A fitted model's guesses for possibly hypothetical materials.

formula & symmetry & method & ρ0λ product [×10⁻¹⁶ Ω m²] \\
\hline
Hf3Dy2Si4 & P4_12_12, tetragonal & ML-DFT-r2SCAN & 32.3 \\
ZnAu6Ag2 & P4_2/mnm, tetragonal & ML-DFT-r2SCAN & 11.4 \\
Bi3Au2Cu4 & C2/m, monoclinic & ML-DFT-r2SCAN & 15.5 \\
BiCo7P5 & Cmcm, orthorhombic & ML-DFT-r2SCAN & 27.8 \\
Zn9Pd2Ca & I4_1/amd, tetragonal & ML-DFT-r2SCAN & 16.0 \\
Ga6InAg & Pmm2, orthorhombic & ML-DFT-r2SCAN & 10.5 \\
ScLa14Ge & P4/mmm, tetragonal & ML-DFT-r2SCAN & 23.8 \\
Y4MgSn12 & Im-3m & ML-DFT-r2SCAN & 17.7 \\
Ni2Ti2Sb & P4_2/mnm, tetragonal & ML-DFT-r2SCAN & 25.9 \\
Ca3Si4As2Pt3Rh2 & I4mm & ML-DFT-r2SCAN & 20.4 \\
NbCr4Sn & F-43m & ML-DFT-r2SCAN & 12.8 \\
SrIn2 & Imma & ML-DFT-r2SCAN & 36.9 \\
Ac6BC2Se3 & C2/m, monoclinic & ML-r2SCAN+rVV10 & 49.3 \\
LaScZnGa & F-43m & ML-DFT-r2SCAN & 18.4 \\
NiTaB2 & C2/m, monoclinic & ML-DFT-r2SCAN & 17.8 \\
Pd4Bi2Mn3 & C2/m, monoclinic & ML-DFT-r2SCAN & 21.8 \\
Cu2In19Nb5Sc4 & Pmmm, orthorhombic & ML-DFT-r2SCAN & 28.7 \\
Zn12MnAs3 & P4/mmm, tetragonal & ML-DFT-r2SCAN & 19.1 \\
HfZr7MnO2 & Cmcm & ML-DFT-r2SCAN & 25.4 \\
Ag8LaBaB2 & P6/mmm, hexagonal & ML-DFT-r2SCAN & 16.8 \\
GaGe7 & Fm-3m, cubic & ML-DFT-r2SCAN & 21.3 \\
AlZn2FeCa & Imm2, orthorhombic & ML-DFT-r2SCAN & 19.1 \\
Sn4AuBa & P2_1/m, monoclinic & ML-DFT-r2SCAN & 20.2 \\
Y5Se2Cu & R-3m, rhombohedral & ML-DFT-r2SCAN & 29.3 \\
Si3Ni6Ir5Pt15 & I4mm, tetragonal & ML-DFT-r2SCAN & 14.1 \\
SrRh2Au & R3m & ML-DFT-r2SCAN & 18.0 \\
Rh2IrZn3 & P4/mmm & ML-DFT-r2SCAN & 8.1 \\
Ag2NiLa & Pm, monoclinic & ML-DFT-r2SCAN & 18.9 \\
Pd4Ga8Sc6LaCa & Pmmn, orthorhombic & ML-DFT-r2SCAN & 26.4 \\
V4AuS8 & P6_3/mmc, hexagonal & ML-DFT-r2SCAN & 45.1 \\
YbCsS2 & P6_3/mmc, hexagonal & ML-r2SCAN+rVV10 & 173 \\
Ag2CuAl5Zr8La2 & P3m1, trigonal & ML-DFT-r2SCAN & 28.0 \\